* Cu₃VO₄ (copper(I) orthovanadate) (P4̄3m, no. 215): ML-DFT-HSE06 high-frequency dielectric constant ε∞ 5.59
* CuMg₃P₂SeO₁₁ (P1̄, no. 2): ML-DFT-r2SCAN electronic part of the relative permittivity at the r²SCAN level 3.08
* Ni₂ZnTi₃N₆ (R3̄m, no. 166): ML-DFT-r2SCAN high-frequency dielectric constant ε∞ 15.0
* AlInCaSe₄ (I4̄, no. 82): ML-DFT-HSE06 high-frequency dielectric constant ε∞ 5.07
* Sr₂Ta₂O₇ (strontium pyrotantalate) (Cmc2₁, no. 36): ML-DFT-HSE06 high-frequency dielectric constant ε∞ 3.92
* Ga₂TiCoO₆ (P4̄, no. 81): ML-r²SCAN+U and HSE06 high-frequency dielectric constant ε∞ 4.36
* B₁₀Te₃As₆S₃ (P1, no. 1): ML-DFT-r2SCAN electronic part of the relative permittivity at the r²SCAN level 9.2
* TaRhSr₄O₈ (Cmmm, no. 65): ML-DFT-HSE06 high-frequency dielectric constant ε∞ 4.23
* WY₂N₄ (Fddd, no. 70): ML-DFT-r2SCAN high-frequency dielectric constant ε∞ 6.43
* NdCrO₄ (neodymium chromate(V)) (I4₁22, no. 98): ML-r²SCAN+U and HSE06 high-frequency dielectric constant ε∞ 4.02
* Fe₄Na₄Se₂O₉F₉ (P2₁/m, no. 11): ML-DFT-HSE06 high-frequency dielectric constant ε∞ 2.75
* ZnGeSbP (Cc, no. 9): ML-DFT-r2SCAN high-frequency dielectric constant ε∞ 14.1